crystal, method, rigid work of separation [J m-2]
ML phosphorene in contact with Ru(11-20), ML-r2SCAN+rVV10, 6.1
ML PtTe2 in contact with Td-WTe2, ML-r2SCAN+rVV10, 0.3
monolayer WSe2 on W(110), ML-r2SCAN+rVV10, 1.3
ML PtTe2 in contact with Pt(100), ML-r2SCAN+rVV10, 2.1
monolayer InSe on Ag(100), ML-r2SCAN+rVV10, 0.6
ML MoTe2 in contact with Ti2CCl2, ML-r2SCAN+rVV10, 0.3
ML ZrSe3 in contact with CuZn(110), ML-r2SCAN+rVV10, 1.1
ML ZrSe2 in contact with Zr(0001), ML-r2SCAN+rVV10, 2.5